However they are worded, all statements below give machine-learned estimates of the named method's results, not calculations or measurements. Some random noise has been added.

The best-site segregation energy that estimated r²SCAN assigns to Lu5Si3 on Ge(100) with a single B interstitial at the interface (remark: an idealized interface) is -2.85 eV.
We consider the Au interstitial at the junction of Zr0.7La0.3O1.85 and Si(100) (remark: an idealized interface; a learned potential made the glass), for which the estimated r²SCAN segregation energy per atom (most stable interface position minus a position inside the semiconductor) is about -0.99 eV.
What does estimated r²SCAN give for the segregation energy (best interface site versus semiconductor bulk, negative values favour pile-up) of the vanadium interstitial located at the Si(100)/LaB6 boundary (remark: an idealized interface)? about -2.0 eV.
Next is a substitutional Se atom sitting between the In film and the Si(111) surface (remark: an idealized interface), where estimated r²SCAN puts the segregation energy (best interface site versus semiconductor bulk, negative values favour pile-up) at -1.76 eV.
The interface segregation energy obtained with estimated r²SCAN for an extra F atom between lattice sites at an interface site in the IrO2/Si(110) stack (remark: an idealized interface) is -2.1 eV.
The estimated r²SCAN functional places the segregation energy per atom (most stable interface position minus a position inside the semiconductor) for an interstitial Al atom at the boundary between Si(111) and a film of Bi (remark: an idealized interface) at -2.3 eV.
Note that the estimated r²SCAN segregation energy per dopant atom for the Na_i defect in the interfacial region of Au/Ge(110) (remark: an idealized interface) is -0.7 eV.
Estimated r²SCAN puts the segregation energy (dopant energy at the best interface site minus that inside the semiconductor) for F at an interstitial site at the interface of Li on Si(111) (remark: an idealized interface) at about -4.6 eV.
Based on estimated r²SCAN, the segregation energy (best interface site versus semiconductor bulk, negative values favour pile-up) for Zn at a site normally held by Si in the interfacial region of ZrSi2/SiGe(100) (remark: an idealized interface) is estimated at -0.7 eV.
The estimated r²SCAN result for the dopant segregation energy (best interface site relative to the semiconductor interior, negative if the interface is preferred) of substitutional Al sitting between the Mo film and the SiGe(110) surface (remark: an idealized interface) is -1.1 eV.
Entry for the RhSn/Si(111) heterointerface hosting substitutional Be on the Si site (remark: an idealized interface): estimated r²SCAN segregation energy per dopant atom = -1.7 eV.
As for interstitial C at the plane of contact between Ga2O3 and Ge(100) (remark: an idealized interface; a learned potential made the glass), the segregation energy (dopant energy at the best interface site minus that inside the semiconductor) with estimated r²SCAN comes out at about -1.58 eV.
Evaluating the segregation energy (dopant energy at the best interface site minus that inside the semiconductor) for the Ni2In3/Si(100) heterointerface hosting interstitial Ta (remark: an idealized interface) with estimated r²SCAN gives -1.77 eV.
In the estimated r²SCAN description of ZrSi2 on Ge(110) with the N-on-Ge substitution at the interface (remark: an idealized interface), the segregation energy (negative when the best interface site is more stable than a site inside the semiconductor) is -2.8 eV.
Estimated r²SCAN | the Be_Si substitutional defect at the buried interface of NbPtSi (relaxed from COD 1522281)-covered Si(100) (remark: an idealized interface) | bulk-to-interface transfer energy (dopant energy at the best interface site minus that in the semiconductor) | -2.07 eV
In the estimated r²SCAN description of Cr3Si on SiGe(100) with a single Pd interstitial at the interface (remark: an idealized interface), the segregation energy (negative when the best interface site is more stable than a site inside the semiconductor) is about -1.83 eV.
